{"formula": "MgMn3Co4Si4", "sg": "P-62m, #189", "xc": "ML-r²SCAN", "absorptive part of the interband relative permittivity at 3 eV": 14.0}
{"formula": "CsLi2SbS4", "sg": "I222", "xc": "ML-r2SCAN+rVV10 shifted to the HSE06 gap", "direct contribution to the absorption coefficient at 589 nm [per μm]": 0.0}
{"formula": "Ta3Nb3KrF32", "sg": "I4/mcm, #140", "xc": "ML-r2SCAN+rVV10 shifted to the HSE06 gap", "direct contribution to the absorption coefficient at 589 nm [per μm]": 0.0}
{"formula": "CdZn2BeTe4", "sg": "P-42m", "xc": "ML-r2SCAN+rVV10", "K/G": 2.12}
{"formula": "Cs2CaV4O12", "sg": "P4/mmm, #123", "xc": "ML-r²SCAN", "F_vib(100 K) [meV per atom]": 63.7}
{"formula": "Cu3V3Sb2", "sg": "R32, #155", "xc": "ML-r²SCAN", "optical absorption per unit volume of a small spherical particle in water between 400 and 700 nm [μm²/μm³]": 12.1}
{"formula": "BaYNb4In4Ir", "sg": "Pmm2, #25", "xc": "ML-r²SCAN", "A^U": 0.90}
{"formula": "junction between In0.125Al0.875N and Al0.25Ga0.75N, (0001) orientation, at the in-plane lattice constant of Al0.4375Ga0.5625N", "xc": "ML-HSE06 + SOC", "estimated band gap Eg of Al0.25Ga0.75N [eV]": 3.84}
{"formula": "Ba2SeO", "sg": "P6_3/mmc, #194", "xc": "ML-r2SCAN+rVV10 shifted to the HSE06 gap", "photon energy hν at the 10 per micron onset of direct absorption [eV]": 3.75}
{"formula": "GaAgPd", "sg": "Imm2, #44", "xc": "ML-r²SCAN", "cohesive energy Ec [eV atom⁻¹]": 3.54}
{"formula": "Hf3C", "sg": "Immm, #71", "xc": "ML-r²SCAN", "Im(ε) at 633 nm": 15.0}
{"formula": "(O2)Sb(Br2)F6", "sg": "P-1", "xc": "ML-r2SCAN+rVV10", "valence-band density-of-states effective mass [m₀]": 9.1}